1. Cr(110)/BaSO4(100): ML-r2SCAN+rVV10 with HSE06 band edges E_c − E_F at the interface 2.86 eV
2. Ni3Zr3Sb4 (space group I-43d, no. 220), (110) facet: ML-r2SCAN E_vac − E_VBM 4.68 eV
3. tetragonal WSi2(001)/trigonal BaMg2Sb2(10-11): ML-r2SCAN+rVV10 (remark: this method failed a lab check) work of separation 1.09 J/m2
4. GaGe14ZrO32 (space group P1, no. 1): ML-r2SCAN bulk modulus K 60 GPa
5. fcc palladium, isolated Co impurity: ML-r2SCAN enthalpy of solution from the pure element -0.13 eV
6. MnLi2F5 (space group C2/c, no. 15): ML-r2SCAN+U and HSE06 static dielectric constant 7.5
7. HgTeS3 (space group P-1): ML-r2SCAN formation energy from the elements -0.05 eV atom⁻¹
8. monolayer WSi2N4 on Os(0001): ML-r2SCAN+rVV10 with HSE06 band edges (remark: this method failed a lab check) E_c − E_F at the interface 1.63 eV